Approximate values: calculated results with some random noise added.

We consider BN on WSe2, for which the approximate r2SCAN+rVV10 with HSE06 band edges electron barrier from the lower sheet into the upper is 2.1 eV.
For interfacial N-site As in the AlN/GaN(0001) heterostructure (2.85×10¹⁴ per cm²), the energy relative to the main interface site (in place of N, in the fourth atomic layer of GaN) at the approximate HSE06 level of theory is -0.02 eV.
Q: What is the approximate r²SCAN transition level above valence band (-1/-2) for Al on Si's site next to a vacancy of O in ZrSiO4 (I41/amd)? A: 4.74 eV.
Note on an oxygen vacancy neighboring oxygen-site fluorine in theta-Al₂O₃: binding energy (positive if they attract) (Fermi level at the conduction band's bottom) with approximate HSE06 is 0.9 eV.
We consider interfacial P-site Bi in the In₀.₅Al₀.₅P/In₀.₅Ga₀.₅P(001) heterostructure (1.55×10¹⁴ per cm²), for which the approximate HSE06 segregation energy (from the interior of In0.5Al0.5P) is -0.2 eV.
